Estimates, from a fitted model

Each compound, then its ML-estimated highest zone-centre phonon frequency [THz]
O15Rb2Si4Ti3 = 33.4
Rb2NaSc0.99V0.01F6 (Fm-3m) = 15.0
Li2La2Ti3O10 = 26.9
Cs2F6W = 17.6
LiCuP = 12.3
As2AuNd = 5.54
BF5Sr = 32.5
I6Rb2Se (P2_1/c) = 5.62
SrPtP0.92Ge0.08 = 10.3
AsErO4 = 26.9
KO14P3PrTb3 = 32.7
Ba3O9Sc2W = 23.8
Cs6Ni2O5 = 17.9
CuSi6H8O4 = 69.2
PrTeCl0.97Br0.03 = 6.41
K3O4Pt = 19.4
FH2LaO3Sr = 72.5
Er2S5Zr = 11.4
CdH2O5Te = 61.0
CaO6OsSr2 = 23.0
InO3Tm = 19.0
Ca2CuO6S = 37.1
CoIO5Te2 (P2_1/c) = 22.4
FNPt = 28.1